Output of a DFT surrogate (not first-principles results).

C10Li12CdN10O4S2 (P2_1/c)
functional: ML-r2SCAN+rVV10
bulk elastic modulus: 37.8 GPa

Sr4W3S7 (Fm-3m), V_S
functional: ML-r2SCAN with HSE06 band edges
remark: further charges may be stable
E(0/+) - E_VBM: 0.85 eV

Mg3Pt3Au2Ti (P-62m), (11-20)-oriented surface
functional: ML-r2SCAN meta-GGA
surface energy per unit area: 1.33 J/m²

LiBiCl4 (P2/c)
functional: ML-G0W0 with spin-orbit coupling
predicted band gap Eg: 4.61 eV

film of cubic TiRu(100) on cubic SrTiO3(100), lattice match 2
functional: ML-r2SCAN+rVV10
remark: this method failed a lab check
work of separation W_sep: 3.29 J/m²

BiSiP2F (C222_1)
functional: ML-r2SCANh
electronic part of the relative permittivity (εel): 9.1

HfMg2TiNi2F16 (C2/m)
functional: ML-r2SCAN meta-GGA
predicted band gap Eg: 2.60 eV

Rb2Cu3FeF12 (P1)
functional: ML-r2SCAN+U and HSE06
electronic part of the relative permittivity (εel): 2.96

Sc4C3 (I-43d), Zr_Sc
functional: ML-HSE06 hybrid DFT
remark: further charges may be stable
E(−/0) - E_VBM: 1.02 eV

orthorhombic SrGd2O4(001) deposited on cuprite Cu2O(110)
functional: ML-r2SCAN+rVV10 with HSE06 band edges
remark: 4f levels left out
VBO (SrGd2O4 relative to Cu2O): -1.82 eV

Os(0001)/Ca-terminated CaSnO3(010) interface
functional: ML-r2SCAN+rVV10 with HSE06 band edges
φBn: 0.65 eV

amorphous Si0.91Hf0.09O1.556N0.296
functional: ML-r2SCAN+rVV10
remark: a learned potential made the glass
dens.: 2.93 g/cm3